Learned estimates of DFT results for materials that may not exist

1. KTlCdGeTe4 (I222): ML-r²SCAN+rVV10 (remark: without LO-TO splitting) maximum zone-center phonon frequency (no LO-TO splitting) 224 cm-1
2. (40$\bar{1}$)-oriented Ba$_{2}$Na$_{2}$Ca$_{2}$Mg$_{3}$H$_{16}$ surface (C2/m), from the bulk band edges: ML-DFT (r2SCAN) ionization potential 4.93 eV
3. Y$_{2}$Ga$_{3}$Cu$_{2}$Ge$_{7}$Au (Fm$\bar{3}$m): ML-DFT (r2SCAN) shear modulus 31.9 GPa
4. Fm-3m Mg2Si(111) on P63/mmc MoSe2(0001), fit 2: ML-r²SCAN+rVV10 with HSE06 band edges valence band offset of Mg$_{2}$Si with respect to MoSe$_{2}$ 1.01 eV
5. (0001)-oriented Mn$_{2}$HfS$_{6}$ surface (P$\bar{3}$m1): ML-r²SCAN+rVV10 surface formation energy 0.15 J m-2
6. HoZnSi (P63/mmc): ML-DFT (r2SCAN) shear modulus 71 GPa
7. β-Al$_{1.25}$In$_{0.25}$Ga$_{0.5}$O$_{3}$/β-In$_{0.25}$Al$_{0.75}$GaO$_{3}$ heterojunction grown on β-Al$_{0.75}$Ga$_{1.25}$O$_{3}$(010): an ML model of a dielectric-dependent hybrid + SOC (remark: this method failed a lab check) valence band offset of β-Al$_{1.25}$In$_{0.25}$Ga$_{0.5}$O$_{3}$ with respect to β-Al$_{0.75}$In$_{0.25}$GaO$_{3}$ -0.17 eV
8. Zn$_{12}$ThSi$_{5}$O$_{24}$ (P1): ML-DD-RSH-CAM with spin-orbit coupling estimated band gap 6.38 eV
9. (10$\bar{1}$0)-oriented Sr$_{3}$Al$_{2}$Si$_{4}$O$_{14}$ surface (P321): ML-DFT (r2SCAN) ionization potential 6.25 eV
10. Co$_{2}$As$_{2}$O$_{7}$ (Cm): ML-r²SCAN+U incompressibility 110 GPa
11. Hf$_{2}$N$_{2}$S (P6$_{3}$/mmc): ML-DFT (r2SCAN) incompressibility 180 GPa
12. Cs$_{2}$K$_{6}$TiGaFe$_{2}$ (P4/mmm): ML-DFT-PBEsol incompressibility 9.7 GPa
13. Ba$_{3}$MgPu$_{2}$O$_{9}$ (P$\bar{3}$m1): ML-DFT (r2SCAN) estimated band gap 1.09 eV
14. Pb(111)–monoclinic tungsten trioxide-type WO$_{3}$($\bar{1}$01) interface: ML-r²SCAN+rVV10 with HSE06 band edges n-type barrier height 0.08 eV
15. K0.5Ag0.5NbO3/LaAl0.5Y0.5O3 on BaSnO3(001): an ML model of a dielectric-dependent hybrid + SOC (remark: this method failed a lab check) conduction band offset of LaAl$_{0.5}$Y$_{0.5}$O$_{3}$ with respect to K$_{0.5}$Ag$_{0.5}$NbO$_{3}$ 3.42 eV
16. Fm-3m Pt(100) on P-421m BaS3(100): ML-r²SCAN+rVV10 with HSE06 band edges (remark: this method failed a lab check) n-type barrier height 1.52 eV
17. BaSbNpS4 (Cm): ML-hybrid DFT (HSE06) estimated band gap 1.67 eV
18. ZnO(0001)/LaRu$_{2}$ interface: ML-r²SCAN with HSE06 band edges (remark: this method failed a lab check) n-type barrier height -0.35 eV
19. Hf$_{4}$Li$_{2}$Ga$_{5}$ (P2/m): ML-DFT (r2SCAN) unscreened plasma frequency 3.12 eV
20. Ge(111)/LaNi$_{3}$ interface: ML-r²SCAN with HSE06 band edges (remark: this method failed a lab check) n-type barrier height 0.46 eV
21. Zn$_{0.75}$Hg$_{0.25}$Se/ZnSe heterojunction grown on Ge$_{0.90625}$Sn$_{0.09375}$(110): ML-HSE06 + SOC (remark: this method failed a lab check) valence band offset of Hg$_{0.25}$Zn$_{0.75}$Se with respect to ZnSe 0.20 eV
22. Sc2ZrZn2 (P4/mbm), (221) surface: ML-DFT (r2SCAN) work function φ 3.63 eV
23. Si(100)/Nb$_{3}$Ir interface, with In segregation: ML-r²SCAN with HSE06 band edges (remark: this method failed a lab check) n-type barrier height 0.44 eV
24. In0.25Ga0.75As/AlP0.375Sb0.625 on GaAs(001): ML-HSE06 + SOC (remark: this method failed a lab check) conduction band offset of AlP$_{0.375}$Sb$_{0.625}$ with respect to In$_{0.25}$Ga$_{0.75}$As 0.20 eV
25. LaCoSeO6 (P312): ML-r²SCAN+U shear modulus 68 GPa
26. crystalline HfSr gate electrode on a-HfO$_{2}$, with 7 O/nm² at the interface: ML-DFT (r2SCAN) (remark: a learned potential made the glass; this method failed a lab check) effective gate work function φ$_{m}$,eff 3.27 eV
27. (10$\bar{1}$1)-oriented K$_{3}$Li$_{3}$P$_{2}$ surface (P3m1), from the bulk band edges: ML-hybrid DFT (HSE06) ionization potential 2.45 eV
28. Nb3Pt on GaN(000-1): ML-DFT (r2SCAN) areal energy density of the interface 0.90 J m-2
29. NaSn$_{2}$(PO$_{4}$)$_{3}$ (C2): ML-DFT (r2SCAN) electron effective mass m* 0.51 m_0
30. Lu3TlC2 (P63/mmc): ML-DFT (r2SCAN) estimated band gap 0.00 eV
31. phosphorus in aluminum at 450 K: ML-DFT (r2SCAN) ΔG$_{seg}$ (bulk → GB) -0.61 eV
32. amorphous Zr$_{0.73}$Bi$_{0.13}$Ti$_{0.1}$Hf$_{0.04}$O$_{1.935}$: ML-DFT (r2SCAN) (remark: a learned potential made the glass) static k value 24.8